Estimates for ideal, clean interfaces

{"formula": "orthorhombic Ca3SiO(001)/cubic ScPtSb(100) interface", "xc": "estimated r2SCAN+rVV10", "work of separation [J/m²]": 1.3}
{"formula": "orthorhombic TaNi3(001)/rhombohedral Pt2Te3(0001) interface", "xc": "estimated r2SCAN+rVV10", "work of separation [J/m²]": 1.8}
{"formula": "film of Li(110) on YSi(010) (CrB type)", "xc": "estimated r2SCAN+rVV10", "remark": "this method has passed no lab check, and failed one on pairs that react", "work of separation [J/m²]": 1.2}
{"formula": "cubic BaSnO3(110)/rock-salt MgO(100) interface", "xc": "estimated r2SCAN+rVV10", "work of separation [J/m²]": 0.9}
{"formula": "Cmcm BaPd(010) on Pm-3m Ca3SnO(110)", "xc": "estimated r2SCAN+rVV10", "remark": "this method failed a lab check: work of separation", "work of separation [J/m²]": 0.7}
{"formula": "tetragonal V3B2(100)/rhombohedral PdCoO2(01-12) interface", "xc": "estimated r2SCAN+rVV10", "work of separation [J/m²]": 3.8}
{"formula": "cubic Fe(110)/orthorhombic CoGe2(110) interface", "xc": "estimated r2SCAN+rVV10", "work of separation [J/m²]": 3.7}
{"formula": "Fd-3m Bi2Ir2O7(100) on Cmcm ZrSi(010)", "xc": "estimated r2SCAN+rVV10", "work of separation [J/m²]": 2}
{"formula": "face-centered cubic Ni(100)/tetragonal TiSb2(110) interface", "xc": "estimated r2SCAN+rVV10", "work of separation [J/m²]": 3.4}
{"formula": "cubic Sr3SnO(110)/tetragonal PdS(101) interface", "xc": "estimated r2SCAN+rVV10", "remark": "this method failed a lab check: work of separation", "work of separation [J/m²]": 2.1}
{"formula": "Fm-3m Ir(110) on Pm-3m TmMg(100)", "xc": "estimated r2SCAN+rVV10", "work of separation [J/m²]": 5}
{"formula": "hexagonal Sc2O2S(0001)/rock-salt MgO(100) interface", "xc": "estimated r2SCAN+rVV10", "work of separation [J/m²]": 0.9}
{"formula": "cubic NiAl(110)/tetragonal BaWO4(001) interface", "xc": "estimated r2SCAN+rVV10", "remark": "this method failed a lab check: work of separation", "work of separation [J/m²]": 0.6}
{"formula": "tetragonal CdSnP2(100)/cubic SrS(100) interface", "xc": "estimated r2SCAN+rVV10", "work of separation [J/m²]": 0.3}
{"formula": "L12 VRh3(100)/cubic Ir(110) interface", "xc": "estimated r2SCAN+rVV10", "work of separation [J/m²]": 6.3}
{"formula": "orthorhombic BaZnOS(010)/tetragonal AgLaOS(001) interface", "xc": "estimated r2SCAN+rVV10", "work of separation [J/m²]": 0.6}
{"formula": "Im-3m Na(111) on Fm-3m PbF2(110)", "xc": "estimated r2SCAN+rVV10", "remark": "this method failed a lab check: work of separation", "work of separation [J/m²]": 0.7}
{"formula": "bcc Nb(100)/cubic InSb(100) interface", "xc": "estimated r2SCAN+rVV10", "remark": "this method failed a lab check: work of separation", "work of separation [J/m²]": 2.8}
{"formula": "rhombohedral Y2C(0001)/orthorhombic HfSi(110) interface", "xc": "estimated r2SCAN+rVV10", "work of separation [J/m²]": 2.1}
{"formula": "trigonal Ta2C(0001)/hexagonal CaIn2P2(0001) interface", "xc": "estimated r2SCAN+rVV10", "remark": "this method failed a lab check: work of separation", "work of separation [J/m²]": 2.7}
{"formula": "orthorhombic NiSi(011)/cubic Ar(111) interface", "xc": "estimated r2SCAN+rVV10", "remark": "this method failed a lab check: work of separation", "work of separation [J/m²]": 0.2}
{"formula": "hexagonal MnAs(10-10)/B2 HoMg(100) interface", "xc": "estimated r2SCAN+rVV10", "work of separation [J/m²]": 2.7}
{"formula": "cubic YSe(100)/cubic GaAs(110) interface", "xc": "estimated r2SCAN+rVV10", "remark": "this method failed a lab check: work of separation", "work of separation [J/m²]": 1.1}
{"formula": "Fm-3m NdS(100) on P4/mbm Hf3Ge2(110)", "xc": "estimated r2SCAN+rVV10", "work of separation [J/m²]": 1.8}
{"formula": "P-62m Pd2Ge(10-10) on P63/mmc PtSn(10-11)", "xc": "estimated r2SCAN+rVV10", "work of separation [J/m²]": 2.8}
{"formula": "hexagonal GaN(11-20)/monoclinic BiO2(100) interface", "xc": "estimated r2SCAN+rVV10", "work of separation [J/m²]": 1.2}
{"formula": "orthorhombic TcP3(100)/monoclinic MgWO4(010) interface", "xc": "estimated r2SCAN+rVV10", "work of separation [J/m²]": 0.4}
{"formula": "rutile RuO2(110)/tetragonal NbTe4(100) interface", "xc": "estimated r2SCAN+rVV10", "work of separation [J/m²]": 0.8}
{"formula": "cubic HoTe(100)/orthorhombic V3B4(001) interface", "xc": "estimated r2SCAN+rVV10", "work of separation [J/m²]": 2.4}
{"formula": "Fm-3m Al(111) on Fm-3m Cs2TeBr6(111)", "xc": "estimated r2SCAN+rVV10", "remark": "this method failed a lab check: work of separation", "work of separation [J/m²]": 0.4}
{"formula": "Pm-3m Ni3Si(110) on F-43m SiGe(110)", "xc": "estimated r2SCAN+rVV10", "remark": "this method failed a lab check: work of separation", "work of separation [J/m²]": 4}
{"formula": "β-WP2(010)/tetragonal YSi2(103) interface", "xc": "estimated r2SCAN+rVV10", "work of separation [J/m²]": 1.5}